At the ML-DFT (r2SCAN) level, the neutral point defect V_In in In2Ga8Al (space group P4332, #212) (In-rich) shows a formation energy E_f of 0.33 eV.
According to ML-DFT (PBEsol), the neutral point defect V_Mg in Mg3Au6Nb (space group Cmmm, #65) (Mg-rich) has a formation energy E_f of 1.72 eV.
According to ML-DFT (r2SCAN), a neutral Ba vacancy in BaTa2O6 (space group P4/m) (Ba-rich) has a formation energy E_f of 10.36 eV.
According to ML-DFT (r2SCAN), the neutral point defect V_In in Zr2Ir3In2 (space group R-3m, #166) (In-rich) has a formation energy E_f of 1.99 eV.
At the ML-r²SCAN+rVV10 level, the neutral point defect V_C in C6H5NO4S (space group P21/c, #14) (C-rich) shows a formation energy E_f of 0.39 eV.
According to ML-DFT (r2SCAN), a neutral Bi vacancy in CaY4CuAlBi (space group Ima2) (Bi-rich) has a formation energy E_f of 3.72 eV.
According to ML-DFT (r2SCAN), the neutral point defect V_Se in ZnAl2Se4 (space group I-4, #82) (Se-rich) has a formation energy E_f of 3.51 eV.
According to ML-DFT (r2SCAN), the neutral point defect V_Si in LaNiGeSi (space group P4/nmm, #129) (Si-rich) has a formation energy E_f of 1.63 eV.
According to ML-DFT (r2SCAN), the neutral point defect V_N in BaBe2N2 (space group I4/mcm, #140) (N-rich) has a formation energy E_f of 4.27 eV.
According to ML-DFT (r2SCAN), the neutral point defect V_Mg in Mg2AlPd (space group Fm-3m, #225) (Mg-rich) has a formation energy E_f of 0.30 eV.
According to ML-DFT (r2SCAN), the neutral point defect V_O in Li5NbO5 (space group C2/m, #12) (O-rich) has a formation energy E_f of 6.32 eV.
According to ML-DFT (r2SCAN), a neutral B vacancy in WPdBS (space group P4/nmm) (B-rich) has a formation energy E_f of 1.29 eV.
At the ML-DFT (r2SCAN) level, the neutral point defect V_Ga in In3GaSe5 (space group Fddd, #70) (Ga-rich) shows a formation energy E_f of 1.76 eV.
According to ML-DFT (r2SCAN), the neutral point defect V_Sr in SrAgP2Rh (space group I-4, #82) (Sr-rich) has a formation energy E_f of 3.47 eV.
At the ML-DFT (r2SCAN) level, the neutral point defect V_Ti in Ti2Al5 (space group P4/mbm, #127) (Ti-rich) shows a formation energy E_f of 2.18 eV.
At the ML-DFT (r2SCAN) level, a neutral O vacancy in ScGaTeO6 (space group P312) (O-rich) shows a formation energy E_f of 3.13 eV.
At the ML-r²SCAN+rVV10 level, the neutral point defect V_Zn in Be3ZnTe4 (space group P-43m, #215) (Zn-rich) shows a formation energy E_f of 2.59 eV.
At the ML-DFT (r2SCAN) level, the neutral point defect V_Ba in BaCrO4 (space group P21/c, #14) (Ba-rich) shows a formation energy E_f of 11.81 eV.
At the ML-DFT (r2SCAN) level, the neutral point defect V_O in Sr4Nb3O10 (space group I4/mmm, #139) (O-rich) shows a formation energy E_f of 6.27 eV.
At the ML-r²SCAN+rVV10 level, the neutral point defect Va_S in Sr3V2Zn4S10 (space group Ima2, #46) (S-rich) shows a formation energy E_f of 3.05 eV.
At the ML-DFT (r2SCAN) level, the neutral point defect V_Sc in Hf2ZrScNb29 (space group R-3m, #166) (Sc-rich) shows a formation energy E_f of 2.93 eV.
According to ML-r²SCAN+rVV10, the neutral point defect V_Se in NbSe2 (space group R3m, #160) (Se-rich) has a formation energy E_f of 2.70 eV.
At the ML-DFT (r2SCAN) level, the neutral point defect V_Ir in CeIrSi2 (space group Cmcm, #63) (Ir-rich) shows a formation energy E_f of 3.13 eV.
At the ML-r²SCAN+U level, the neutral point defect V_O in GdLuO3 (space group Pnma, #62) (O-rich) shows a formation energy E_f of 6.92 eV.